Machine-learning estimates, not calculations

HfO<sub>4</sub>Zr (Pc, no. 7), substitutional arsenic impurity at the hafnium site next to a substitutional copper impurity at the zirconium site, an ordered alloy by surrogate DFT-HSE06 → complex binding energy for Fermi level at the host's own trapped hole's level (> 0 is attractive) 0.44 eV
diamond cubic Si (Fd-3m), Ag on Si's site next to interstitial Be by estimated DFT-HSE06 (remark: shallow levels aren't counted) → acceptor ionization energy (-1/0) 0.88 eV
monoclinic HfO2 (P21/c), interstitial Mn next to interstitial O by surrogate DFT-HSE06 (remark: shallow levels aren't counted) → (-1/0) acceptor level below the conduction band 2.37 eV
alpha-quartz SiO2 (P3221), P on O's site next to Te on O's site by surrogate DFT-HSE06 → complex binding energy for P<sub>O</sub> (q = +1) + Te<sub>O</sub> (q = +2) -> (P<sub>O</sub>–Te<sub>O</sub>) (q = +3) (> 0 is attractive) 1.31 eV
monoclinic O<sub>2</sub>Zr, interstitial chromium (Cr<sub>i</sub>) diffusion, q = 0 by ML-DFT-HSE06 → migration barrier 2.46 eV
BN (F-43m), Nb on B's site next to Nb on B's site by surrogate DFT-HSE06 (remark: shallow levels aren't counted) → (0/+1) donor level above the valence band 3.7 eV
rutile O<sub>2</sub>Sn, interstitial cobalt (Co<sub>i</sub>) diffusion, q = +1 by ML-estimated DFT-r2SCAN → migration barrier 0.62 eV
CdTe, V<sub>Cd</sub>-mediated Cu<sub>Cd</sub> diffusion, q = -2 by surrogate DFT-r2SCAN → migration barrier 1.21 eV
anatase O<sub>2</sub>Ti, substitutional beryllium impurity at the titanium site next to a substitutional niobium impurity at the titanium site by ML-estimated DFT-HSE06 (remark: shallow levels aren't counted) → (-1/+1) transition level above the valence band 1.13 eV
α-Al<sub>2</sub>O<sub>3</sub> (R-3c, no. 167), substitutional tantalum impurity at the aluminum site next to a substitutional yttrium impurity at the aluminum site by surrogate DFT-HSE06 (remark: shallow levels aren't counted) → (0/+1) donor level above the valence band 5.69 eV
InP, substitutional molybdenum impurity at the indium site next to a substitutional sulfur impurity at the phosphorus site by ML-predicted DFT-HSE06 → complex binding energy for Mo<sub>In</sub> (q = 0) + S<sub>P</sub> (q = +1) -> (Mo<sub>In</sub>–S<sub>P</sub>) (q = +1) (> 0 is attractive) 0.36 eV
3C-CSi, substitutional beryllium impurity at the silicon site next to a substitutional nitrogen impurity at the carbon site by surrogate DFT-HSE06 → complex binding energy for neutral pair from neutral constituents (> 0 is attractive) 2.97 eV